At the ML-r²SCAN shifted to the HSE06 gap level, Ca5TiN4F2 [Aea2] shows a birefringence at 589 nm of 0.066.

According to ML-r²SCAN+U shifted to the HSE06 gap, lithium scandium tetrafluoride [No. 14] has a birefringence at 589 nm of 0.038.

At the ML-r²SCAN+U shifted to the HSE06 gap level, KTi3NbO9 [Pmn21] shows a birefringence at 589 nm of 0.089.

At the ML-r²SCAN shifted to the HSE06 gap level, K₂O₂H₂SeCl₄ [No. 36] shows a birefringence at 589 nm of 0.27.

At the ML-r²SCAN shifted to the HSE06 gap level, thallium palladium fluoride (Tl₂PdF₄) [No. 12] shows a birefringence at 589 nm of 0.112.

At the ML-r²SCAN shifted to the HSE06 gap level, AgHfGe₂O₇ [No. 5] shows a birefringence at 589 nm of 0.53.

According to ML-r²SCAN+rVV10 shifted to the HSE06 gap, Tl₂PtFCl₃ [No. 38] has a birefringence at 589 nm of 0.180.

At the ML-r²SCAN+U shifted to the HSE06 gap level, strontium chromium tungsten oxide (Sr₄CrWO₈) [No. 2] shows a birefringence at 589 nm of 0.122.

At the ML-r²SCAN+U+rVV10 shifted to the HSE06 gap level, Rb2CaIBr5 [Imm2] shows a birefringence at 589 nm of 0.69.

At the ML-r²SCAN shifted to the HSE06 gap with spin–orbit coupling level, bismuth aluminum chloride (BiAlCl₆) [No. 146] shows a birefringence at 589 nm of 0.047.

According to ML-r²SCAN shifted to the HSE06 gap, potassium tin oxide (K₂Sn₆O₁₃) [No. 36] has a birefringence at 589 nm of 0.0250.

According to ML-r²SCAN+rVV10 shifted to the HSE06 gap, C15H14ClN2O3V [Pc] has a birefringence at 589 nm of 0.27.

According to ML-r²SCAN+rVV10 shifted to the HSE06 gap, potassium sodium indium sulfide (KNaIn₂S₄) [No. 166] has a birefringence at 589 nm of 0.151.

At the ML model of an independent-particle absorption spectrum (r²SCAN, shifted to HSE06's gap) level, Ga₅As₅H₅I₂FCl₂ [No. 156] shows a birefringence at 589 nm of 0.32.

According to ML-r²SCAN+rVV10 shifted to the HSE06 gap, C₁₄H₁₄Cl₂CuFe₂O [No. 4] has a birefringence at 589 nm of 0.125.

According to ML-r²SCAN shifted to the HSE06 gap, Er₆Al₃Si₈N₁₈ [No. 1] has a birefringence at 589 nm of 0.30.

According to ML-r²SCAN+rVV10 shifted to the HSE06 gap, CsK2TlCl4 [P2/m] has a birefringence at 589 nm of 0.0105.

According to ML-r²SCAN+rVV10 shifted to the HSE06 gap, Ga(H₂AsO₂)₃ [No. 12] has a birefringence at 589 nm of 0.067.

At the ML-r²SCAN shifted to the HSE06 gap with spin–orbit coupling level, Pb₃P₂Te₂S₄ [No. 166] shows a birefringence at 589 nm of 0.41.

According to ML-r²SCAN+rVV10 shifted to the HSE06 gap, C12H32Y2O22 [P-1] has a birefringence at 589 nm of 0.069.

At the ML-r²SCAN+rVV10 shifted to the HSE06 gap level, cesium thallium indium chloride (CsTl₂InCl₄) [No. 10] shows a birefringence at 589 nm of 0.0070.

At the ML-r²SCAN+rVV10 shifted to the HSE06 gap level, Sr₃Te₂Se [No. 71] shows a birefringence at 589 nm of 0.0032.

At the ML-r²SCAN shifted to the HSE06 gap level, potassium aluminum hydride (K₅AlH₈) [No. 65] shows a birefringence at 589 nm of 0.0096.

At the ML-r²SCAN shifted to the HSE06 gap with spin–orbit coupling level, YSc₃(BO₃)₄ [No. 155] shows a birefringence at 589 nm of 0.072.